These notes report only estimates from a machine-learned model of what the named methods would give, not calculations or measurements. Some random noise has been added.

Applied to the Pd_i defect at the buried interface of amorphous Y0.8Sr0.2O1.4-covered Si(001) (remark: an idealized interface; a learned potential made the glass), surrogate r2SCAN gives the segregation energy (energy change on moving the dopant from inside the semiconductor to its most stable interface site) as -0.4 eV.
System: the amorphous Hf0.9Si0.1O1.45N0.36/SiGe(001) interface with interstitial O (remark: an idealized interface; a learned potential made the glass); functional: surrogate r2SCAN; dopant segregation energy (best interface site relative to the semiconductor interior, negative if the interface is preferred): -0.1 eV.
We consider one As atom in place of a host Ge atom at the Cu (fcc)/Ge(110) interface (remark: an idealized interface), for which the surrogate r2SCAN segregation energy per atom (most stable interface position minus a position inside the semiconductor) is about -1.1 eV.
Within the surrogate r2SCAN approximation, the energy of segregation (dopant at the optimal interface site minus dopant in the semiconductor) for P occupying one Ge site at an interface site in the YIn (relaxed from COD 1539397)/Ge(110) stack (remark: an idealized interface) takes the value about -1.4 eV.
For an interstitial vanadium atom at the interface between VGe2 and Si(110) (remark: an idealized interface), the interfacial segregation energy expected from surrogate r2SCAN is -1.96 eV.
Evaluating the dopant segregation energy (positive if the dopant prefers the semiconductor interior to every interface site) for an interstitial Ni atom at the interface between Zn and Si(110) (remark: an idealized interface) with surrogate r2SCAN gives -1.5 eV.
